# ML estimates

ML-r2SCAN gives Y2TmCo4Si2 in R-3m, rhombohedral a ρ(300 K) of 40.6 μΩ-cm.

ML-r²SCAN+rVV10 gives a (101) slab of MoNiBi4 in P21212, orthorhombic a work function of 4.19 eV.

ML-r²SCAN+rVV10 predicts that Ta(110) bonded to ζ-Fe2N-structured V2C(110) (remark: this method failed a lab check) has an interfacial work of separation of 4.74 J/m^2.

ML-r²SCAN+rVV10 gives ScIn6Sn9Bi8 in P-4m2, tetragonal a plasma energy ħω_p of 2.85 eV.

ML-r2SCAN gives Zn and Te on each other's sites in Cd2ZnTe3 in Cc (charge: 0) a defect formation energy E_form of a closely spaced antisite pair of 4.14 eV.

ML-r2SCAN gives amorphous ZrO2 with a Sc3Au metal gate (remark: a learned potential made the glass) an ideal work of separation with unrelaxed surfaces of 4.51 J/m^2.

ML-r²SCAN+rVV10 gives amorphous Si0.86Al0.14O0.48N0.97 (remark: a learned potential made the glass) a per-atom formation energy of -1.65 eV atom⁻¹.

ML-r2SCAN predicts that a dilute Se dopant in Nb in I-43m, cubic has a heat of solution ΔH_sol from the pure element of -0.93 eV.

ML-r²SCAN+rVV10 gives Fm-3m CaO(100)/P-6m2 WC(10-10) (remark: this method failed a lab check) an interfacial work of separation of 0.69 J/m^2.

ML-r2SCAN predicts that a neutral vacant As site in HfPdAs in P-62m, hexagonal (As-rich limit) has a defect formation energy of 1.49 eV.

an ML model of the study of a defect (r²SCAN, against HSE06's band edges) gives F incorporated on the Te sublattice in B3 BeTe (remark: further charges may be stable) an E_f(defect) at E_F = (E_V + E_C)/2 for the most favorable chemical potentials of 2.97 eV.

ML-HSE06 gives LiCa4InAs4 in P21, monoclinic an electronic contribution to the dielectric constant of 8.3.

ML-r2SCAN gives NaYTe2 in R-3m, rhombohedral an estimated energy gap of 1.55 eV.

ML-r2SCAN gives the (0001) surface of La3Ga2Se7 in P3 an ionization potential of 5.23 eV.

ML-HSE06 gives a (001) slab of Se4H16I4N2O2Pb in P21/c, monoclinic (from the bulk band edges) an ionization potential of 5.88 eV.

ML-r²SCAN with HSE06 band edges predicts that a H interstitial defect in Sr2ScVSn2O10 in I41/amd, tetragonal (remark: further charges may be stable) has an E(+1/0) - E_VBM of 2.87 eV.